## As2 Cs3 Sc1 (Ibam), cesium-on-scandium antisite
ML-r2SCAN+rVV10 with HSE06 band edges results
remark: further charges may be stable
(0/-) charge transition level above the VBM: 0.44 eV

## Rh2GeSi (Pmmn), (001) surface
ML-RPBE results
DFT (RPBE) adsorption energy for S*: -0.34 eV

## Ge3 Rh3 Y10 (P-62m)
ML-DFT-r2SCAN results
bulk modulus B: 75 GPa

## As1 Eu1 O11 Ti3 Zn1 (P212121)
ML-DFT-r2SCAN results
me*: 24.9 m0

## non-crystalline 77.8HfO2–14.1SrO–5.9Al2O3–2.2Ta2O5 (mol%)
ML-r2SCAN+rVV10 results
remark: a learned potential made the glass
mass density ρm: 8.18 g/cc

## Br1 K1 Po2 (P21/c)
ML-r2SCAN+rVV10 results
bulk modulus B: 17.0 GPa

## Mg2SnTa2O8 (C2/c)
ML-DFT-r2SCAN results
ΔEf: -2.81 eV atom⁻¹

## Se6 Ti2 V1 (C2/m)
ML-DFT-r2SCAN results
predicted bandgap: 0.00 eV